Learned estimates of DFT results (not calculations):

Crystal & Method & Remark & Barrier height Φ$_{Bn}$ [eV] \\
\hline
Fm-3m Cu(111) on Pm-3m KMgH3(110) & ML-r2SCAN+rVV10 with HSE06 band edges & this method failed a lab check & 0.69 \\
orthorhombic SrHfO$_3$(010) covered by α-Ga(111), coincidence cell 2 & ML-r2SCAN+rVV10 with HSE06 band edges & this method failed a lab check & 1.93 \\
rhombohedral AlF$_3$(01$\bar{1}$2) covered by cubic TaC(100), coincidence cell 2 & ML-r2SCAN+rVV10 with HSE06 band edges & this method failed a lab check & 1.61 \\
cubic SrTiO$_3$(100) covered by CsCl-type NdHg(100) & ML-r2SCAN+rVV10 with HSE06 band edges & this method failed a lab check; 4f levels left out & 0.04 \\
Fm-3m LaBi(100) on Fdd2 Sr3P4(010) & ML-r2SCAN+rVV10 with HSE06 band edges & this method failed a lab check & 0.60 \\
cubic CoCr$_2$O$_4$(100) covered by cubic TiC(100) & ML-r2SCAN+rVV10 with HSE06 band edges & this method failed a lab check & 1.94 \\
rhombohedral CuFeO$_2$(01$\bar{1}$2) covered by hexagonal Ti(0001) & ML-r2SCAN+rVV10 with HSE06 band edges & this method failed a lab check & 0.80 \\
Pm-3m Ti3InN(100) on I4/mmm SnF4(001) & ML-r2SCAN+rVV10 with HSE06 band edges & this method failed a lab check & 0.06 \\
R-3m PtCoO2(0001) on P21/c Sr2B2O5(001) & ML-r2SCAN+rVV10 with HSE06 band edges & this method failed a lab check & 2.26 \\
rhombohedral Bi$_2$Te$_2$S(0001) covered by rhombohedral Bi(01$\bar{1}$2) & ML-r2SCAN+rVV10 with HSE06 band edges & this method failed a lab check & -0.78 \\
Pm-3m YPt3(100) on Pm-3m Na3OCl(100), fit 2 & ML-r2SCAN+rVV10 with HSE06 band edges & this method failed a lab check & 0.60 \\
tetragonal AlInP$_2$(001) [zincblende (100)] covered by hexagonal Co(10$\bar{1}$0) & ML-r2SCAN+rVV10 with HSE06 band edges & this method failed a lab check & 1.10 \\
orthorhombic AlGaN$_2$(010) [wurtzite (10-10)] covered by tetragonal Pt$_3$Ge(101) & ML-r2SCAN+rVV10 with HSE06 band edges & this method failed a lab check & 2.38 \\
Pbcn Mo2C(101) on I4/mmm Ba2SnO4(001) & ML-r2SCAN+rVV10 with HSE06 band edges & this method failed a lab check & 0.54 \\
tetragonal SnF$_4$(001) covered by 1T'-MoTe$_2$(001) & ML-r2SCAN+rVV10 with HSE06 band edges & this method failed a lab check & 0.02 \\
Pnma CoB(001) on R-3m Ba2NF(0001) & ML-r2SCAN+rVV10 with HSE06 band edges & this method failed a lab check & 1.53 \\
Pm-3m ThRh3(100) on P4/nmm AgLaOS(001) & ML-r2SCAN+rVV10 with HSE06 band edges & this method failed a lab check & 0.89 \\
Pm-3m YAg(111) on Fm-3m RbBr(100) & ML-r2SCAN+rVV10 with HSE06 band edges & this method failed a lab check & 0.49 \\
tetragonal CuGaS$_2$(103) covered by fcc Rh(111) & ML-r2SCAN+rVV10 with HSE06 band edges & this method failed a lab check & 1.21 \\
Pm-3m ScPd3(100) on Pmn21 Cu2CdSiS4(010) & ML-r2SCAN+rVV10 with HSE06 band edges & this method failed a lab check & 1.04 \\
trigonal Te(10$\bar{1}$0) covered by α-Ti$_2$Se(100) & ML-r2SCAN+rVV10 with HSE06 band edges & this method failed a lab check & 0.41 \\
orthorhombic BaTiO$_3$(100) covered by cubic Ti$_2$C(111) & ML-r2SCAN+rVV10 with HSE06 band edges & this method failed a lab check & 0.24 \\
hexagonal MoS$_2$(0001) covered by hexagonal Hf(0001) & ML-r2SCAN+rVV10 with HSE06 band edges & this method failed a lab check & 0.67 \\
Pm-3m Ti3AlC(100) on I41/amd HfSiO4(110) & ML-r2SCAN+rVV10 with HSE06 band edges & this method failed a lab check & 1.97 \\
cubic NaCl(100) covered by tetragonal MoO$_2$(100), coincidence cell 3 & ML-r2SCAN+rVV10 with HSE06 band edges & this method failed a lab check & 4.75 \\
N(100) [Fd$\bar{3}$m] covered by cubic YB$_{12}$(110), coincidence cell 3 & ML-r2SCAN+rVV10 with HSE06 band edges & this method failed a lab check & 3.45 \\
SnSe(100) [Pnma] covered by B2 TiTc(100) & ML-r2SCAN+rVV10 with HSE06 band edges & this method failed a lab check & 0.05 \\
cubic RuSi(110) covered by CrB-type NiB(111) & ML-r2SCAN+rVV10 with HSE06 band edges & this method failed a lab check & 0.43 \\
rhombohedral AlF$_3$(11$\bar{2}$0) covered by cubic SrPd$_2$(100) & ML-r2SCAN+rVV10 with HSE06 band edges & this method failed a lab check & 2.25 \\
rhombohedral Ga$_2$O$_3$(10$\bar{1}$1) covered by cubic YSe(100) & ML-r2SCAN+rVV10 with HSE06 band edges & this method failed a lab check & 0.14 \\
tetragonal Si$_3$Ge(112) [diamond structure (110)] covered by orthorhombic Pd$_7$Se$_4$(100) & ML-r2SCAN+rVV10 with HSE06 band edges & this method failed a lab check & 0.52 \\
cubic PbS(111) covered by tetragonal MoSi$_2$(110), coincidence cell 4 & ML-r2SCAN+rVV10 with HSE06 band edges & this method failed a lab check & -0.03 \\